Task: estimate the ML-r2SCAN+rVV10 result for hexagonal CuScO₂ (112̄0) on a cuprite Cu₂O (111) substrate.
Answer: interface dipole -1.25 eV

Q: What does ML-HSE06 + spin-orbit coupling give for the In₀.₇₅Ga₀.₂₅As–In₀.₃₁₂₅Al₀.₆₈₇₅As₀.₅Sb₀.₅ heterointerface, coherently strained to (110)-oriented In₀.₈₇₅Ga₀.₁₂₅P?
A: The predicted second layer's gap is 1.14 eV.

Q: What does ML-r2SCAN+rVV10 give for C₈H₅KO₄ (space group Pca2₁, no. 29)?
A: The gap slope with pressure is -72 meV/GPa.

Q: What does ML-HSE06 hybrid DFT give for Gd2YTaO7 (space group Cmm2)?
A: The reflectance below the gap is 0.113.

Q: What does ML-r2SCAN meta-GGA give for Ag₆RhNi (space group Pm3̄, no. 200)?
A: The colour CIELAB (L*) is 83.6.

Task: estimate the ML-r2SCAN meta-GGA result for NaBr₃O₈ (space group P4̄, no. 81).
Answer: elastic constant (C66) 10.0 GPa

Q: What does ML-r2SCAN meta-GGA give for Na₄PbSe₂S₆ (space group C2, no. 5) (at a temperature of 300 K)?
A: The median lifetime (heat carriers) is 5.0 ps.

Q: What does ML-r2SCAN meta-GGA give for Nd₅Er₉Pt₆ (space group Cm, no. 8)?
A: The elastic constant (C33) is 95 GPa.

Task: estimate the ML-r2SCAN+rVV10 shifted to the HSE06 gap result for C6H7NS (space group Pc).
Answer: refractive index at 589 nm 1.93

Q: What does ML-r2SCAN meta-GGA give for CoFe₃S₄ (space group I4̄2m, no. 121)?
A: The volume is 18.4 Å³/atom.

Task: estimate the ML-r2SCAN meta-GGA result for Ba₁₆PO₁₅ (space group Im3̄m, no. 229).
Answer: formation energy with spin-orbit coupling -2.58 eV/atom

Q: What does ML-r2SCAN meta-GGA give for Ni₇Pt₃ (space group F222, no. 22)?
A: The colour CIELAB (L*) is 86.4.

Q: What does ML-r2SCAN+rVV10 give for PdInS₄ (space group C2/m, no. 12)?
A: The rms Fermi velocity is 3.25 ×10⁵ m/s.

Q: What does ML-r2SCANh give for Sr₂RhTaO₆ (space group P2₁/c, no. 14)?
A: The predicted least direct gap is 2.62 eV.

Task: estimate the ML-r2SCAN meta-GGA result for SrNd₂Ga₂O₇ (space group P1, no. 1) (at a temperature of 300 K).
Answer: median speed (heat carriers) 3.12 km/s

Task: estimate the ML-r2SCAN meta-GGA result for Ca3AgSn3 (space group C2/m).
Answer: states at the Fermi level 0.254 per eV per atom

Task: estimate the ML-r2SCAN meta-GGA result for SrB₂C₂ (space group I4/mcm, no. 140).
Answer: electron polaron mass 0.54 m_e

Q: What does ML-r2SCAN shifted to the HSE06 gap give for SrZn₂MoN₄ (space group P6₅22, no. 179)?
A: The birefringence at long wavelengths is 0.061.

Q: What does ML-r2SCAN meta-GGA give for Ca2InGa6 (space group C2/m)?
A: The absorption of a small sphere in water (700 to 1350 nm) is 3.29 μm²/μm³.

Q: What does ML-r2SCAN meta-GGA give for KNa2AuO2 (space group Pnnm) (at 300 K)?
A: The lattice thermal diffusivity is 1.15 mm²/s.

Task: estimate the ML-r2SCAN meta-GGA result for Al₁₅Ir₂Pd₃Pt₃C₂ (space group P3m1, no. 156).
Answer: rms Fermi velocity 6.42 ×10⁵ m/s

Task: estimate the ML-r2SCAN meta-GGA result for Mn₂Pd₃ (space group I4/mmm, no. 139).
Answer: Debye temperature 351 K

Task: estimate the ML-r2SCAN meta-GGA result for Ca₈Co₃RhAu₄N₄ (space group P4mm, no. 99).
Answer: longitudinal sound speed 4.49 km/s

Q: What does ML-r2SCAN and HSE06 give for BaCaYSbO₆ (space group F4̄3m, no. 216)?
A: The largest longitudinal g is 32 mV m/N.